According to ML-r2SCAN+rVV10 on a learned potential's paths, Ba migration by the vacancy mechanism in Ba12OsPd5 in C2/m (path: the easiest) has a migration barrier of 0.66 eV.
According to ML-r2SCAN, a dilute Au solute in Sc in P6/mmm has a solution energy relative to the elemental solute of -1.40 eV.
According to ML-r2SCAN+rVV10, amorphous Si<sub>0.66</sub>Y<sub>0.16</sub>Al<sub>0.12</sub>Sn<sub>0.06</sub>O<sub>0.95</sub>N<sub>0.61</sub> (remark: a learned potential made the glass) has an elastic modulus of 134 GPa.
At the ML-r2SCAN+rVV10 level, orthorhombic Ga<sub>2</sub>RuOClI<sub>5</sub> in Pnma, no. 62 shows a m<sub>e</sub>* of 1.66 m_0.
According to ML-r2SCAN+rVV10 with HSE06 band edges, hexagonal NbSe<sub>2</sub>(0001) on tetragonal Ca<sub>4</sub>As<sub>2</sub>O(001) (remark: this method failed a lab check) has a Schottky barrier to the conduction band of 1.62 eV.
At the ML-PBEsol+U level, Ga10ON8 in P3m1 shows an ε<sub>∞</sub> of 6.40.
According to ML-PBEsol, Ru3O4 in P-1 has a shear modulus of elasticity of 102 GPa.
At the ML-r2SCAN+U level, triclinic Ac<sub>4</sub>NiGeRh<sub>2</sub>O<sub>12</sub> in P1, no. 1 shows an estimated band-gap energy of 1.26 eV.